A fitted model's guesses for materials that may not exist:

1. Lu2TeO6 [P42/mnm]: ML-r2SCAN electronic part of the relative permittivity at the r²SCAN level 3.85
2. K3CrO7As [C2/m]: ML-r2SCAN ε_∞ 2.69
3. GaNaSiO4 [P63]: ML-r2SCAN ε_∞ 2.53
4. AuNiF6 [R-3]: ML-HSE06, on the structure from r²SCAN+U ε_∞ 3.76
5. RbH2PO3 [P21/c]: ML-r2SCAN electronic part of the relative permittivity at the r²SCAN level 2.26
6. Ag9NbTa2Te6O6 [C2/m]: ML-HSE06 ε_∞ 8.1
7. CdAg2SiSe3S [Cm]: ML-r²SCAN and r²SCAN+rVV10 ε_∞ 6.81
8. AgLaBaOS2 [Cmcm]: ML-HSE06 ε_∞ 5.17
9. ZnCdSeS [I212121]: ML-r2SCAN electronic part of the relative permittivity at the r²SCAN level 6.01
10. B2 CaSe: ML-HSE06 ε_∞ 6.29
11. Na2NiFeF7 [Imma]: ML-HSE06 ε_∞ 2.18
12. AgSrSb [P63/mmc]: ML-HSE06 ε_∞ 12.0
13. NbO5P [Cc]: ML-r²SCAN+U and HSE06 ε_∞ 3.49
14. Ta3Cs2IO12 [P4332]: ML-r2SCAN ε_∞ 4.27
15. V2Ge4O11 [P-1]: ML-HSE06 ε_∞ 3.56
16. Ga3O7P [R3m]: ML-r2SCAN electronic part of the relative permittivity at the r²SCAN level 3.19
17. TiMnLa2O6 [P21]: ML-r²SCANh ε_∞ 4.92
18. ZrSr2O4 [I4/mmm]: ML-HSE06 ε_∞ 3.67
19. TiLi11As5 [Cm]: ML-r2SCAN ε_∞ 8.2
20. KAuAsS3 [P21]: ML-r2SCAN electronic part of the relative permittivity at the r²SCAN level 5.43
21. La14B2Te7SeO16 [I4/mmm]: ML-HSE06 ε_∞ 5.81
22. WAl2Sb2P6O24 [R-3]: ML-HSE06 ε_∞ 3.02
23. Cu2Fe3Sc3O10 [C2]: ML-HSE06, on the structure from r²SCANh ion-clamped dielectric constant from the HSE06 hybrid functional 5.16
24. RhPt31S32 [Immm]: ML-r²SCAN and r²SCAN+rVV10 ε_∞ 13.0